| compound | space group | system | method | remark | result |
|---|---|---|---|---|---|
| Sc₆TlBi | P-31m, no. 162 | - | ML-DFT-r2SCAN | - | imaginary dielectric function ε2 (interband only) at 1.5 eV 21.0 |
| Na₂Cu₂AsO₆ | C2/m, no. 12 | - | ML-DFT-r2SCAN | - | longitudinal speed of sound 5.71 km/s |
| Y₂CuAuSe₂O₂ | R-3m, no. 166 | at a temperature of 300 K | ML-DFT-r2SCAN | - | median lifetime of heat-carrying phonons 1.56 ps |
| SRh₃Pd₂ | P2₁/m, no. 11 | - | ML-DFT-r2SCAN | - | magnetization M 0.001 μB per atom |
| FrHBr₂ | P1, no. 1 | - | ML-r2SCAN+rVV10 shifted to the HSE06 gap | - | refractive index at 589 nm 1.72 |
| Sm₂Al₅Cd₂B₅O₂₀ | Imm2, no. 44 | - | ML-DFT-r2SCAN | 4f levels left out | predicted rate of change of the minimum vertical gap with the natural logarithm of volume -5.72 eV |
| Li₃ZnSbO₅ | P-1, no. 2 | - | ML-DFT-r2SCAN | - | cohesive energy per atom 4.22 eV/atom |
| ordered Zn₀.₇₅Mg₀.₂₅ | Pm-3m, no. 221 | - | ML-DFT-r2SCAN | - | imaginary dielectric function ε2 (interband only) at 5 eV 1.30 |